Formula, Symmetry, System, Functional, Remark, Result
LiTl(100) (Pm-3m)/ZnSiN2(010) (Pna21), -, -, ML-r2SCAN+rVV10 with HSE06 band edges, this method failed a lab check, electron barrier 2.27 eV
Mo2N(001) (I41/amd)/MoS2(0001) (P63/mmc), -, -, ML-r2SCAN+rVV10 with HSE06 band edges, this method failed a lab check, electron barrier 0.45 eV
FrLiCdPo2, I-4m2, -, ML-G0W0 with spin-orbit coupling, -, predicted band gap 1.35 eV
CuPd(110) deposited on Pd2Si(10−11) (Fe2P structure), -, -, ML-r2SCAN+rVV10, this method failed a lab check, work of separation 2.99 J/m²
Hf3Pt4Bi2Sb2, I-42m, -, ML-r2SCAN, -, hole mass 0.44 m_e
CoSn2 deposited on c-BN(001), -, -, ML-r2SCAN with HSE06 band edges, this method failed a lab check, electron barrier 3.28 eV
junction between BaHfxTi1−xO3 (x = 0.75) and SrxCa1−xHfO3 (x = 0.5) (substrate: BaSnO3(001)), -, -, an ML model of a dielectric-dependent hybrid+SOC, this method failed a lab check, hole barrier from the first layer into the second 0.31 eV
"B0.402C0.467N0.13:H glass (8 at.% H, 2.313 g/cc)", -, -, ML-r2SCAN+rVV10, a learned potential made the glass, Young's modulus 259 GPa
"titanium tantalum scandium zirconium oxide glass (Ta/(Ti+Ta+Sc+Zr) = 0.25, Sc/(Ti+Ta+Sc+Zr) = 0.13, Zr/(Ti+Ta+Sc+Zr) = 0.08)", -, -, ML-r2SCAN+rVV10, a learned potential made the glass, formation energy -3.31 eV/atom
MgO(101) slab, I4/mmm, -, ML-r2SCAN, -, ionization energy 5.40 eV
Cu2ZnSnTe3S(010) slab, Cm, -, ML-RPBE, -, adsorption energy of S by RPBE 0.40 eV
Ti2VMn2, R-3m, -, ML-PBEsol, -, shear modulus 70 GPa
Al6InB, Amm2, -, ML-r2SCAN, -, formation energy 0.11 eV/atom
K2NaAg3(CN)6, P-31m, -, ML-r2SCAN, -, mean electron effective mass 0.65 m_e
amorphous Si0.8Nd0.2O1.9 on Ge, -, -, ML-r2SCAN with hybrid band edges, a learned potential made the glass; this method failed a lab check; 4f levels left out, electron barrier 3.94 eV
B2Te2Se, P21/m, -, ML-r2SCAN and r2SCAN+rVV10, -, electronic permittivity 8.6
Au3Ni2Bi3, Cmcm, -, ML-r2SCAN+rVV10, -, plasma frequency 4.10 eV
junction between AlAs and In0.25Al0.75As0.875Sb0.125 (substrate: GaAs(001)), -, -, ML-HSE06+SOC, this method failed a lab check, electron barrier from the first layer into the second 0.03 eV
LuS2, C2/m, temperature: 300, ML-r2SCAN, -, mean lattice thermal conductivity with one isotope of each element at 300 K by the Boltzmann equation in r2SCAN 7.7 W/(m K)
Pt2TaP7F24(0001) slab, R3m, -, ML-r2SCAN+rVV10, -, surface energy 0.11 J/m2
Ba10Te6S3, P3, -, ML-r2SCAN+rVV10, -, formation energy -2.07 eV/atom
junction between SrxPb1−xSnO3 (x = 0.5) and LaScO3 (substrate: KTaO3(001)), -, -, an ML model of a dielectric-dependent hybrid+SOC, this method failed a lab check, electron barrier from the first layer into the second 2.35 eV
HfW2 deposited on AlN(10-10), -, -, ML-r2SCAN with HSE06 band edges, this method failed a lab check, electron barrier 2.66 eV
Cu3CdTi4O12, Im-3, -, ML-r2SCAN, -, predicted band gap 1.24 eV